Values estimated by a neural network for known or invented materials (not simulated directly).

silicon nitride (P31c, #159), C_{N} center, optimal growth conditions for forming the defect by ML-r2SCAN with HSE06 band edges (remark: further charges may be stable) -> formation energy with Fermi level at valence band top (charge +1) 0.4 eV
LiHg2GaS4 (I-42m), Hg on Li's site, in the growth that favours it most by ML-r2SCAN with HSE06 band edges (remark: further charges may be stable) -> formation energy with Fermi level at valence band top (charge +1) -1.3 eV
hafnium molybdate (C2/c, #15), Ta_{Hf} center, optimal growth conditions for forming the defect by ML-r2SCAN with HSE06 band edges (remark: further charges may be stable) -> formation energy with Fermi level at valence band top (charge +1) -2.1 eV
Cu2MgSiTeSe3 (Cm, #8), F_{Se} center, optimal growth conditions for forming the defect by ML-r2SCAN with HSE06 band edges (remark: further charges may be stable) -> formation energy with Fermi level at valence band top (charge +1) 1.2 eV
SrSiO3 (P212121), interstitial O, in the growth that favours it most by ML-r2SCAN with HSE06 band edges (remark: further charges may be stable) -> formation energy with Fermi level at valence band top (charge +1) 1.4 eV
Rb4Mg2Ge2SeS7 (I-42m, #121), H_{i} center, optimal growth conditions for forming the defect by ML-r2SCAN+rVV10 with HSE06 band edges (remark: further charges may be stable) -> formation energy with Fermi level at valence band top (charge +1) -0.3 eV
Ag2MgSiTe4 (I-4, #82), F_{Te} center, optimal growth conditions for forming the defect by ML-r2SCAN+rVV10 with HSE06 band edges (remark: further charges may be stable) -> formation energy with Fermi level at valence band top (charge +1) 1.5 eV
Hg2P3Cl (C2/c, #15), H_{i} center, optimal growth conditions for forming the defect by ML-r2SCAN with HSE06 band edges (remark: further charges may be stable) -> formation energy with Fermi level at valence band top (charge +1) 0.1 eV
Cd3BeS4 (I-42m, #121), H_{i} center, optimal growth conditions for forming the defect by ML-r2SCAN with HSE06 band edges (remark: further charges may be stable) -> formation energy with Fermi level at valence band top (charge +1) 0.1 eV
Pb3ZrTi2O9 (Cm, #8), Ru_{Zr} center, optimal growth conditions for forming the defect by ML-r2SCAN with HSE06 band edges (remark: further charges may be stable) -> formation energy with Fermi level at valence band top (charge +1) -0.8 eV
Sr6TiO8 (Fm-3m, #225), Li_{i} center, optimal growth conditions for forming the defect by ML-r2SCAN with HSE06 band edges (remark: further charges may be stable) -> formation energy with Fermi level at valence band top (charge +1) -3.3 eV
SrSO4 (Pnma), N on O's site, in the growth that favours it most by ML-r2SCAN with HSE06 band edges (remark: further charges may be stable) -> formation energy with Fermi level at valence band top (charge +1) 2.0 eV
beta-magnesium antimonide, Te_{Sb} center, optimal growth conditions for forming the defect by ML-r2SCAN with HSE06 band edges (remark: further charges may be stable) -> formation energy with Fermi level at valence band top (charge +1) -0.8 eV
calcium selenide (Fm-3m, #225), Cl_{Se} center, optimal growth conditions for forming the defect by ML-r2SCAN+rVV10 with HSE06 band edges (remark: further charges may be stable) -> formation energy with Fermi level at valence band top (charge +1) -2.6 eV
silicon dioxide (C2221, #20), F_{O} center, optimal growth conditions for forming the defect by ML-r2SCAN with HSE06 band edges (remark: further charges may be stable) -> formation energy with Fermi level at valence band top (charge +1) -2.7 eV
niobia (C2/c, #15), W_{Nb} center, optimal growth conditions for forming the defect by ML-r2SCAN with HSE06 band edges (remark: further charges may be stable) -> formation energy with Fermi level at valence band top (charge +1) -3.4 eV